compound; space group; system; method; energy of formation [eV]
Fe4MnTe4; Pmm2, #25; neutral V_Te, Te-rich growth conditions; ML-r²SCAN; 2.52
Ca4MgRh; I4/mcm, #140; neutral V_Mg, Mg-rich growth conditions; ML-r²SCAN; 0.87
Be2Cu2La2O15SrTi3; Pma2, #28; neutral V_O, O-rich growth conditions; ML-r²SCAN+U; 0.47
Sr2Nb2S7; Fd-3m; neutral S vacancy, S-rich; ML-r²SCAN; 0.59
CLa4Sb2; I4/mmm, #139; neutral V_Sb, Sb-rich growth conditions; ML-r²SCAN; 3.99
Ba3N3W; P63/m, #176; neutral V_Ba, Ba-rich growth conditions; ML-r²SCAN; 1.72
O4PrPt3; Pm-3n, #223; neutral V_O, O-rich growth conditions; ML-r²SCAN; 2.67
Fe2O12S3; P-43n, #218; neutral V_S, S-rich growth conditions; ML-r²SCAN; 8.89
Al5Ba4GaSr; P-6m2, #187; neutral V_Ba, Ba-rich growth conditions; ML-r²SCAN; 1.54
NaSH·H2O; C2/m, #12; neutral V_H, H-rich growth conditions; ML-r²SCAN; 1.73
Bi2S3; Pnma; neutral Bi vacancy, Bi-rich; ML-r²SCAN+rVV10; 3.10
PTaV; Pnma, #62; neutral v_Ta, Ta-rich growth conditions; ML-r²SCAN; 1.45